Machine-learning estimates, not calculations

{"formula": "Fm-3m Ni(100) on F-43m CdTe(100)", "xc": "surrogate r2SCAN+rVV10", "remark": "this method failed a lab check: work of separation", "W_sep [J m⁻²]": 2.03}